Predictions of a model fitted to DFT for known or invented materials:

| Crystal | Space group | Functional | Conduction-band spin splitting Δc [meV] |
|---|---|---|---|
| La2GeRuO8 | C2, #5 | ML-r2SCAN with spin–orbit coupling | 3 |
| CaZrSeO6 | P-31c | ML-r2SCAN with spin–orbit coupling | 0 |
| BaSr3H8O8 | P3m1, #156 | ML-r2SCAN with spin–orbit coupling | 0 |
| SrZr(PO4)2 | C2/m, #12 | ML-r2SCAN with spin–orbit coupling | 0 |
| C9H8F2O3 | P21, #4 | ML-r2SCAN with spin–orbit coupling | 0 |
| C3H5Ga3O8 | Cmc21 | ML-r2SCAN with spin–orbit coupling | 0 |
| Zr4Ag4As3PO20 | P21/c, #14 | ML-r2SCAN with spin–orbit coupling | 0 |
| K2AmBr6 | Fm-3m, #225 | ML-r2SCAN with spin–orbit coupling | 0 |
| Tl4Sr8PdNb11O39F | P4 | ML-r2SCAN with spin–orbit coupling | 0 |
| C5H9SHf4 | I-4 | ML-r2SCAN with spin–orbit coupling | 8 |
| RbAuBr2F | I4/mmm | ML-r2SCAN with spin–orbit coupling | 0 |
| Cs4Rb3LiTi4O12 | Cmcm | ML-r2SCAN with spin–orbit coupling | 0 |
| ZrSeO4 | C2/m, #12 | ML-r2SCAN with spin–orbit coupling | 0 |
| Pb6WO6(GaO3)2 | Cmcm | ML-r2SCAN with spin–orbit coupling | 0 |
| MgPdO3 | R-3, #148 | ML-r2SCAN with spin–orbit coupling | 0 |
| KNa3Ti4P4O20 | Pna21, #33 | ML-r2SCAN with spin–orbit coupling | 0 |